Estimated by a model fitted to DFT

According to ML-HSE06, Sr substituting for Hf as a nearest neighbour of one Na atom in an interstitial position in monoclinic HfO2 (remark: shallow levels aren't counted) has a thermodynamic charge transition level (+2/+1) from the valence band of 0.33 eV.